CoTa₃(PO₄)₆ (P1) by ML-r²SCAN+U and HSE06 => total (electronic + ionic) dielectric constant 11.1
Sn (tin) (I4₁/amd), dilute Sb dopant by ML-DFT (r2SCAN) => heat of solution ΔH_sol from the pure element 0.15 eV
SnO monolayer/CoSi₂(110) interface by ML-r²SCAN+rVV10 => work per unit area to rigidly separate the interface 1.43 J/m²
Ba₃GeO₄ (R3m) by ML-rev-vdW-DF2 => enthalpy of formation -2.43 eV per atom
Tl₂PbO₄ (Fd-3m), temperature: 300 K by ML-DFT (r2SCAN) => lattice thermal conductivity κ_pure of isotopically pure material 2.32 W/m-K
O-terminated diamond(111)–ZrSi interface by ML-r²SCAN with HSE06 band edges (remark: this method failed a lab check) => Schottky barrier Φ_n 3.48 eV
BaMn₂As₂ (barium manganese arsenide) (P-3m1), Vac_Ba migration, ion charge: 2, path: the easiest by ML-HSE06 on a learned potential's paths => activation energy for migration 1.15 eV
TlPd2S3 (P-3m1) by ML-DFT (r2SCAN) => effective mass of holes 0.67 m_0
Y₃Pd₄Sn₄ (Immm), (123) face by ML-DFT (r2SCAN) => E_ads of CO (r2SCAN) -1.22 eV
amorphous Si72Ca28 oxynitride with 56% N by ML-r²SCAN+rVV10 (remark: a learned potential made the glass) => Young's modulus E 130 GPa
amorphous hafnium aluminum strontium oxide (Hf₀.₆₃Al₀.₂₂Sr₀.₁₅O₁.₇₄) by ML-r²SCAN+rVV10 (remark: a learned potential made the glass) => Young's modulus E 127 GPa
Al (aluminum) (I-43m), dilute Y dopant by ML-DFT (r2SCAN) => heat of solution ΔH_sol from the pure element -0.75 eV
phosphorene monolayer/Ru(0001) interface by ML-r²SCAN+rVV10 with HSE06 band edges (remark: this method failed a lab check) => Schottky barrier Φ_n 0.51 eV
Pm₃Sc₅Ni₂Hg₂Ir₃ (R-3) by ML-DFT (r2SCAN) => enthalpy of formation -0.66 eV per atom
Co₂Th₂O₅(ThO₃)₂ (P2₁/c), (011) face, from the bulk band edges by ML-hybrid DFT (HSE06) => ionization potential 6.59 eV
MgAl₆MoO₁₂ (P-1) by ML-r²SCAN+U => bulk modulus 217 GPa
MgRuAl (I4mm), (001) face by ML-RPBE => adsorption energy of atomic nitrogen at the GGA-RPBE level -0.58 eV
K₂ZrSe₃ (Cmcm) by ML-r²SCAN+rVV10 => modulus of rigidity (G) 10.9 GPa
BeSe (beryllium selenide) (Im-3) by ML-r²SCAN+rVV10, quasi-harmonic to first order => direction-averaged linear expansion coefficient α_L(300 K) computed with the r2SCAN functional 7.7 ppm/K
Zr3N4 (C2/m) by ML-DFT (r2SCAN) (remark: without LO-TO splitting) => highest phonon wavenumber at q = 0 (without LO–TO splitting) 744 cm⁻¹
Bi3MnNb12O36 (P1) by ML-DFT (r2SCAN) => modulus of rigidity (G) 60 GPa
Zn₄AgS₃ClO (P222) by ML-r²SCAN+rVV10 => CBM effective mass 0.249 m_0
Tl₃Zn₄Cu₂Bi₃F₂₇ (Pm) by ML-DFT (r2SCAN) => estimated bandgap energy 0.83 eV
TaNbSi₂W₂ (Fmmm), (100) face by ML-RPBE => adsorption energy of atomic sulfur at the GGA-RPBE level -2.53 eV
Cr₆AlN₂ (C2/m) by ML-DFT (r2SCAN) => bulk modulus 129 GPa
MoS₂ monolayer/Fe(100) interface by ML-r²SCAN+rVV10 with HSE06 band edges (remark: this method failed a lab check) => Schottky barrier Φ_n 0.55 eV
AlGaN₂(10-10)–CaGe interface by ML-r²SCAN with HSE06 band edges (remark: this method failed a lab check) => Schottky barrier Φ_n 1.61 eV
amorphous As-Ge-Te-S (29 at.% Ge, 25 at.% Te and 16 at.% S, balance As) by ML-r²SCAN+rVV10 (remark: a learned potential made the glass) => Young's modulus E 27.0 GPa
InP(001)–MoSi₂ interface by ML-DFT (r2SCAN) => areal energy density of the interface 1.75 J/m²
Al0.1875Ga0.8125N/In0.1875Al0.6875Ga0.125N on In0.1875Ga0.8125N(0001) by ML-HSE06 with spin–orbit coupling (remark: this method failed a lab check) => conduction band discontinuity ΔE_c (positive if higher in In₀.₁₈₇₅Al₀.₆₈₇₅Ga₀.₁₂₅N) 0.11 eV
LaGa₃O₄ (Cmce) by ML-r²SCAN+rVV10 => r2SCAN-BTE orientationally averaged lattice thermal conductivity at 300 K in the isotopically pure limit 6.5 W/m-K
C₁₂H₁₂Cl₂N₄O₄Pd (Cc) by ML-r²SCAN+rVV10 => bulk modulus 16.6 GPa